Estimated by a model fitted to DFT

1. 4H-SiC, Pd occupying one C site and Cr at a site normally held by C side by side: ML-HSE06 binding energy (positive if they attract) (Cr_C(0) + Pd_C(-2) → Cr_C–Pd_C(-2)) 0.68 eV
2. monoclinic ZrO2, complex of Ge at a Zr site and an extra, interstitial Cl atom: estimated HSE06 binding energy of the neutral pair 0.75 eV
3. monoclinic HfO2, first-neighbour pair formed by the Hf vacancy and the Mo_Hf substitutional defect: estimated HSE06 binding energy with pair and constituents neutral 2.95 eV
4. silicon, Ga in place of one Si atom paired with a Se_Si substitution: ML-HSE06 equilibrium binding energy at the valence band's top 1.41 eV
5. wurtzite GaN in P63mc, W on Ga's site next to interstitial Li: ML-estimated HSE06 complex binding energy for total charge 0 0.5 eV